Please note that all values here are machine-learned estimates of the indicated method's results, not actual calculations or measurements. Some random noise has been added.

Note on a film of Sb(0001) on orthorhombic perovskite-type LaGaO₃(120) with 1.60 ML of aluminum at the interface (remark: not checked against measurements): relaxed film-substrate work of separation with ML-estimated DFT (r2SCAN) is about 0.8 J m-2.
Turning to Cu(111) in contact with rutile-type RuO₂(110) across an interface containing a sheet density of 1.0e15 chlorine atoms per cm² (remark: not checked against measurements), the ML-estimated DFT (r2SCAN) separation energy per unit area (after relaxation, impurity kept on the side that minimizes the energy) amounts to 0.5 J m-2.
Note that the ML-estimated hybrid DFT (HSE06) interstitial binding energy (relative to the existing neutral cluster and a distant neutral interstitial, positive if bound) for a single BiV defect in silicon-I with an interstitial nitrogen atom attached is 3.5 eV.
Within the ML-estimated DFT (r2SCAN) approximation, the film-substrate work of separation (including relaxation, with the impurity remaining on the surface where it is more stable) for the Co(0001)/rock salt-type TiN(110) stack with boron at 1/4 monolayer coverage between the layers (remark: not checked against measurements) takes the value about 4.5 J m-2.
ML-estimated hybrid DFT (HSE06) predicts the capture energy (drop in energy on adding one neutral interstitial to the neutral cluster) for elemental silicon-I containing hafnium at an interstitial site attached to a single Ga4V defect to be 2.1 eV.
In the ML-estimated hybrid DFT (HSE06) description of the P(Al)–Va(As) complex in zinc-blende AlAs (#216), the complex binding energy (positive if bound) for neutral defects is 2.3 eV.
For the Ti$_\text{i}$-Pd$_\text{Ga}$ associate in beta-gallium oxide, the ML-estimated hybrid DFT (HSE06) association energy for neutral defects (energy released on pairing) is 2.8 eV.
Going by ML-estimated hybrid DFT (HSE06), the pairing energy for neutral pair from neutral constituents (> 0 is attractive) for a nearest-neighbor Ba_Cd–Be_Cd pair in CdTe should be 0.74 eV.
For an extra gold atom between lattice sites where ZrSi₂ meets Ge(110) (remark: an idealized interface), ML-estimated DFT (r2SCAN) gives the interfacial segregation energy as about -2.2 eV.
ML-estimated hybrid DFT (HSE06) puts the pair binding energy for neutral defects (isolated defects minus complex) for the complex formed by a Sr atom occupying a Si lattice site and a Sr atom occupying a Si lattice site in zinc-blende SiGe (F4̄3m, cubic, chemically ordered alloy) at 1.49 eV.
System: the (Y_Sr–Br_O) defect complex in antiferrodistortive SrTiO3; functional: ML-estimated hybrid DFT (HSE06); binding energy Eb (> 0 is attractive) for neutral pair from neutral constituents: about 0.8 eV.
For sulfur at a site normally held by Si at the Si(001) face beneath a layer of ScGa₂ (relaxed from COD 1523235) (remark: an idealized interface), the bulk-to-interface transfer energy (dopant energy at the best interface site minus that in the semiconductor) expected from ML-estimated DFT (r2SCAN) is -2.6 eV.
Going by ML-estimated DFT (r2SCAN), the relaxed film-substrate work of separation for Pt(001) on Fe2P-type Pd₂Si(112̄1) with nitrogen at a dose of 7.5e14 cm^-2 trapped beneath the film (remark: not checked against measurements) should be about 1.89 J m-2.
